Rough figures, taken from calculations and perturbed at random

{"compound": "sinoite (Si2N2O)", "system": "oxygen-site vacancy complexed with substitutional boron on the silicon site (VO–BSi)", "method": "approximate hybrid DFT (HSE06)", "binding energy (positive if they attract) (B_Si(-1) + v_O(+2) → B_Si–v_O(+1)) [eV]": 4.15}
{"compound": "rutile GeO2", "system": "hydrogen interstitial complexed with substitutional nitrogen on the oxygen site (H_{i}–N_{O})", "method": "approximate hybrid DFT (HSE06)", "remark": "N_O–H_i(+4) may not be converged", "binding energy (positive if they attract) (N_O(+3) + H_i(+1) → N_O–H_i(+4)) [eV]": -0.54}
{"compound": "cubic Sc2O3", "system": "substitutional aluminum on the scandium site complexed with substitutional aluminum on the scandium site (AlSc–AlSc)", "method": "approximate hybrid DFT (HSE06)", "binding energy (positive if they attract) (Al_Sc(0) + Al_Sc(+1) → Al_Sc–Al_Sc(+1)) [eV]": 0.18}
{"compound": "monoclinic ZrO2", "space_group": "P21/c", "system": "substitutional nitrogen on the oxygen site complexed with substitutional calcium on the zirconium site (NO–CaZr)", "method": "approximate hybrid DFT (HSE06)", "binding energy (positive if they attract) (Ca_Zr(-2) + N_O(-1) → Ca_Zr–N_O(-3)) [eV]": -0.93}